Output of a DFT surrogate for real and hypothetical materials:

ML-HSE06+SOC gives the ZnSe/Zn0.5625Mg0.4375S0.125Se0.875 heterojunction on GaAs(001) (remark: this method failed a lab check) a conduction band step from ZnSe to Zn0.5625Mg0.4375S0.125Se0.875 of 0.13 eV.
an ML model of a learned potential predicts that amorphous Ge43Se33Si24 has a density (d) of 4.20 g/cm^3.
ML-r2SCAN predicts that Dy4Co2Sn3Ge (Pmn21) has a modulus of rigidity (G) of 46.1 GPa.
ML-r2SCAN predicts that a (100)-oriented surface of Y2NiPdGa4 (#38) has a surface energy of 1.53 J/m2.
ML-r²SCAN with HSE06 band edges gives H on O's site in Sr2Y2O5 (Ima2) (in the growth that favours it most) (remark: further charges may be stable) a midgap formation energy of 0.02 eV.
ML-r²SCAN+rVV10 with HSE06 band edges predicts that trigonal MgBr2(0001) on a cubic SrF2(110) substrate has a valence band step from SrF2 to MgBr2 of 0.81 eV.
ML-r2SCAN predicts that amorphous Zr0.7Si0.26Ge0.04O2 (remark: a learned potential made the glass) has a static relative permittivity of 16.1.
ML-r2SCAN predicts that Li2TcGaH6 (Cm) has an average electron effective mass of 1.17 m₀.
ML-r²SCAN+rVV10 with HSE06 band edges gives the MoSi2(110)/1L-MoSSe (S side down) contact (remark: this method failed a lab check) an n-type barrier height of 0.38 eV.
ML-r²SCAN+rVV10 gives the Cr(100)/1L-WS2 contact a work of separation without relaxation of 2.28 J/m2.
ML-r²SCAN+rVV10 gives SiPN3 (#4) a formation energy per atom of -0.85 eV atom⁻¹.
ML-r²SCAN+rVV10 with HSE06 band edges gives Fdd2 Y3Ge5(010) on I-42m Cu2CdGeTe4(001) (remark: this method failed a lab check) an n-type barrier height of 0.16 eV.
ML-r2SCAN gives MgZrAl10O18 (P1) a formation energy per atom of -3.29 eV atom⁻¹.
ML-r2SCAN gives ScTaIr2Sb2 (#31) a static k value of 21.5.
ML-PBEsol+U gives Y4MgCr3O12 (#2) (remark: without LO-TO splitting) a highest-frequency Γ mode without LO–TO splitting of 683 cm-1.
ML-r2SCAN predicts that a (001)-oriented surface of Rb2CdSiTe4 (#121) has a VBM depth below vacuum of 3.71 eV.
ML-r²SCAN with hybrid band edges predicts that a-Ga0.7La0.3O1.5/GaN (remark: a learned potential made the glass; this method failed a lab check) has a conduction band offset (Ga0.7La0.3O1.5 relative to GaN) of 0.96 eV.
ML-r2SCAN predicts that a dilute Rh solute in V (Im-3m) has a solution energy referenced to the solute's elemental chemical potential of -1.70 eV.
ML-HSE06 predicts that a (211)-oriented surface of LiNi3AlO5 (#8) (from the bulk band edges) has a VBM depth below vacuum of 5.92 eV.
ML-r2SCAN gives Hf10Ta6C15 (#229) a bulk modulus K of 271 GPa.
ML-r²SCAN+rVV10 gives Sn2H7C6N2Cl (#81) an average electron effective mass of 1.79 m₀.
ML-r2SCAN gives amorphous Ta0.46Si0.46Sc0.08O2.19 (remark: a learned potential made the glass) an E_form of -2.99 eV atom⁻¹.
ML-r2SCAN gives Mn13Ge3 (#160) an average linear thermal expansivity at T = 300 K of 18.4 ppm/K.
ML-r2SCAN predicts that Co and Ga on each other's sites in Ga5Co3Rh (Pm-3m) (charge: 0) has a formation energy of a pair of neighbouring anti-site defects of 1.43 eV.
ML-revTPSS predicts that CrVB (#10) has a formation energy per atom of -0.56 eV atom⁻¹.
ML-r²SCAN+rVV10 predicts that SrBeI4 (#4) has an estimated VBM–CBM gap of 4.20 eV.
ML-r²SCAN with HSE06 band edges predicts that Zr at the Y position (Zr(Y)) in yttrium molybdate (Y2Mo3O12) (#32) (remark: further charges may be stable) has an ε(0/-1) − E_v of 5.07 eV.
ML-r²SCAN+rVV10 gives amorphous Al79Ti13B8 oxide (remark: a learned potential made the glass) an E_form of -3.18 eV atom⁻¹.
ML-r2SCAN predicts that a (102)-oriented surface of SrAu2F8 (#82) (from the bulk band edges) has a VBM depth below vacuum of 9.08 eV.
ML-r2SCAN gives SbNb5Se8 (#12) a plasma energy of 1.80 eV.
ML-r²SCAN+U predicts that Na4NiPoBr6 (#2) has a formation energy per atom of -1.28 eV atom⁻¹.
ML-r2SCAN gives a dilute P solute in Au (Fm-3m) a solution energy referenced to the solute's elemental chemical potential of 1.44 eV.